Estimated by a model fitted to DFT

Formula & Symmetry & Case & Method & Result \\
\hline
C & - & Cr atom at an interstitial site [+2], diamond-cubic & ML-estimated HSE06 & migration barrier 1.78 eV \\
HfO2 & Pca21 & barium in place of one hafnium atom paired with the hafnium vacancy & ML-predicted HSE06 & fixed-charge binding energy for Ba_Hf(0) + v_Hf(0) → Ba_Hf–v_Hf(0) 2.39 eV \\
α-Al2O3 & - & Al-site Re with an adjacent Al vacancy in charge state -4 & ML-predicted r2SCAN & migration enthalpy 2.76 eV \\
4H-SiC & - & complex of arsenic on the silicon site and a germanium atom occupying a carbon site & estimated HSE06 & pair binding energy for a Fermi level at mid-gap 0.26 eV \\
wurtzite GaN & - & Hf on the Ga sublattice directly beside the Mn-on-Ga substitution & surrogate HSE06 & charge-neutral pair binding energy 2.22 eV \\
h-BN & P63/mmc & As_N-Mn_B complex & ML-estimated HSE06 & pair binding energy (As_N(0) + Mn_B(0) → As_N–Mn_B(0)) 1.23 eV \\
alpha-quartz SiO2 & - & vacancy left by a missing Si atom directly beside one Zn atom in place of a host Si atom & surrogate HSE06 & binding energy associated with Zn_Si(-2) + v_Si(0) → Zn_Si–v_Si(-2) 1.55 eV \\
Ga2O3 & C2/m & Sn interstitial with charge 0, β-phase & ML-r2SCAN & migration energy 0.53 eV \\
La2O3 & P-3m1 & migration of interstitial Ta, hexagonal, charge +5 & surrogate r2SCAN & migration barrier 1.94 eV \\
w-AlN & - & Br substituting for N in the first coordination shell of substitutional Sc on the Al site & ML-estimated HSE06 & reaction energy gain for Br_N(+2) + Sc_Al(0) → Br_N–Sc_Al(+2) 0.19 eV \\
cubic In2O3 & - & Zr on the In site beside a Sr_In substitution & ML-predicted HSE06 & binding energy of the pair in charge state 0 0.54 eV \\
diamond cubic Si & Fd-3m & Sb at a Si site next to interstitial Co & ML-HSE06 & equilibrium binding energy at the conduction band's bottom 0.06 eV \\
Hf0.5Zr0.5O2 in hafnia's polar orthorhombic form, with Hf and Zr in alternate (001) planes & - & nearest-neighbor pair of substitutional Si on the Hf sublattice and substitutional Na on the Hf sublattice & estimated HSE06 & energy lowering upon pairing, Na_Hf(-3) + Si_Hf(-2) → Na_Hf–Si_Hf(-5) -0.42 eV \\
Cu2O & - & interstitial Pd atom in the 0 charge state, cuprite & estimated r2SCAN & energy barrier for diffusion (excluding formation) 0.64 eV \\
m-ZrO2 & - & complex of I in place of one O atom and a Re_Zr substitution & ML-predicted HSE06 & reaction energy gain for I_O(+1) + Re_Zr(-1) → I_O–Re_Zr(0) 1.1 eV \\
orthorhombic Si2N2O & - & diffusing Ti interstitials [+1] & surrogate HSE06 & kinetic barrier to long-range diffusion 0.73 eV \\